# Output of a DFT surrogate (not calculations)

[ML-r2SCAN] film of crystalline Mo3Ti on Al2O3 (remark: a learned potential made the glass; this method failed a lab check): WF_eff = 4.1 eV
[ML-r2SCAN] film of crystalline VN on HfSiO4, with 7 interfacial O atoms per nm² (remark: a learned potential made the glass; this method failed a lab check): WF_eff = 5.5 eV
[ML-r2SCAN] crystalline Mo3HfC4 on amorphous HfO2 with 7 O/nm² between them (remark: a learned potential made the glass; this method failed a lab check): WF_eff = 4.3 eV
[ML-r2SCAN] film of largely disordered Al3Ta on HfO2 (remark: a learned potential made the glass; this method failed a lab check): WF_eff = 3.6 eV
[ML-r2SCAN] crystalline Cr3Ir on amorphous HfSiO4 with 4.5 O/nm² between them (remark: a learned potential made the glass; this method failed a lab check): WF_eff = 5.0 eV
[ML-r2SCAN] film of Ru3Sr on HfO2, with 2 interfacial O atoms per nm² (remark: a learned potential made the glass; this method failed a lab check): WF_eff = 3.5 eV
[ML-r2SCAN] IrAu on amorphous HfSiO4 (remark: a learned potential made the glass; this method failed a lab check): WF_eff = 5.1 eV
[ML-r2SCAN] film of crystalline WN on ZrO2, with 4.5 interfacial O atoms per nm² (remark: a learned potential made the glass; this method failed a lab check): WF_eff = 4.6 eV
[ML-r2SCAN] film of crystalline NbZrC2 on HfO2, with 4.5 interfacial O atoms per nm² (remark: a learned potential made the glass; this method failed a lab check): WF_eff = 3.6 eV
[ML-r2SCAN] film of ReRu on Al2O3 (remark: a learned potential made the glass; this method failed a lab check): WF_eff = 4.4 eV
[ML-r2SCAN] film of Ti3Y on Al2O3 (remark: a learned potential made the glass; this method failed a lab check): WF_eff = 3.5 eV
[ML-r2SCAN] film of BeW on HfSiO4 (remark: a learned potential made the glass; this method failed a lab check): WF_eff = 4.1 eV
[ML-r2SCAN] film of CdBa on ZrO2 (remark: a learned potential made the glass; this method failed a lab check): WF_eff = 3.5 eV
[ML-r2SCAN] film of Ag3Al on HfO2 (remark: a learned potential made the glass; this method failed a lab check): WF_eff = 3.8 eV
[ML-r2SCAN] film of largely disordered AlBe on Al2O3 (remark: a learned potential made the glass; this method failed a lab check): WF_eff = 3.7 eV
[ML-r2SCAN] film of RuSi on HfO2 (remark: a learned potential made the glass; this method failed a lab check): WF_eff = 4.1 eV
[ML-r2SCAN] crystalline HfNb on amorphous Al2O3 with 2 O/nm² between them (remark: a learned potential made the glass; this method failed a lab check): WF_eff = 3.7 eV
[ML-r2SCAN] film of largely disordered PbBa on Al2O3, with 4.5 interfacial O atoms per nm² (remark: a learned potential made the glass; this method failed a lab check): WF_eff = 3.6 eV
[ML-r2SCAN] film of largely disordered La on ZrO2 (remark: a learned potential made the glass; this method failed a lab check): WF_eff = 3.6 eV
[ML-r2SCAN] crystalline MoIr on amorphous HfO2 with 2 O/nm² between them (remark: a learned potential made the glass; this method failed a lab check): WF_eff = 4.6 eV
[ML-r2SCAN] film of crystalline TaZr on Al2O3 (remark: a learned potential made the glass; this method failed a lab check): WF_eff = 3.7 eV
[ML-r2SCAN] film of crystalline ZrN on SiO2 (remark: a learned potential made the glass; this method failed a lab check): WF_eff = 3.1 eV
[ML-r2SCAN] film of crystalline Mo3PbN4 on ZrO2, with 4.5 interfacial O atoms per nm² (remark: a learned potential made the glass; this method failed a lab check): WF_eff = 4.8 eV
[ML-r2SCAN] largely disordered RuTl on amorphous HfO2 (remark: a learned potential made the glass; this method failed a lab check): WF_eff = 4.2 eV